Machine-learning estimates for real and hypothetical materials (not simulated directly):

formula, space group, system, functional, remark, result
Be₂SnSiP₄, I-4, -, ML-r2SCAN, -, static ε_r 11
HfTa₂B₃, P6₃/mcm, -, ML-r2SCAN, -, G 211 GPa
GeSe(100) on top of SnO₂(100), -, -, ML-r2SCAN+rVV10 with HSE06 band edges, -, valence band lineup (film measured from the substrate) 3.2 eV
Ce₄CuSi₂S₁₂(3 1 0) slab, Cm, -, ML-r2SCAN+rVV10, -, VBM depth below vacuum 5.4 eV
amorphous Al70B30 oxynitride with 43% N, -, -, ML-r2SCAN+rVV10, a learned potential made the glass, formation energy per atom -2.2 eV per atom
TaPt₃/CdTe(110) interface, -, -, ML-r2SCAN with HSE06 band edges, this method failed a lab check, n-type Schottky barrier 0.1 eV
PtNi on amorphous ZrO2, -, -, ML-r2SCAN, a learned potential made the glass; this method failed a lab check, effective work function 4.8 eV
amorphous B0.5Zr0.5O1.07N0.46 on 4H-SiC, -, -, ML-r2SCAN with hybrid band edges, a learned potential made the glass; this method failed a lab check, conduction band offset (insulator minus the semiconductor) 0.5 eV
"Fm-3m ScN(100) on P6/mmm NdGa2(10-11), fit 4", -, -, ML-r2SCAN+rVV10, this method failed a lab check, work of separation 1.2 J/m²
Ru, P6₃/mmc, isolated Cu impurity, ML-r2SCAN, -, solution energy referenced to the solute's elemental chemical potential 0.9 eV
Ce2PtO4, P4/ncc, "neutral O vacancy, O-rich", ML-r2SCAN, -, defect formation enthalpy ΔH_f 4.0 eV
Sr₂NbWO₅N, Pmmm, -, ML-r2SCAN, -, E_f -2.6 eV per atom
TeBr4, P-1, -, ML-r2SCAN+U+rVV10 and HSE06, -, high-frequency relative permittivity 5.1
Ba2HfO4, Pbam, "O migration by the vacancy mechanism, charge: -2, path: the easiest", ML-r2SCAN on a learned potential's paths, -, activation barrier for hopping 0.4 eV
Na₆MgCaCr₆O₁₄, R-3, -, ML-r2SCAN+U, -, bulk modulus K 132 GPa
Sc(0001) on Nb₂C(01−12), -, -, ML-r2SCAN+rVV10, this method failed a lab check, work of separation 3.6 J/m²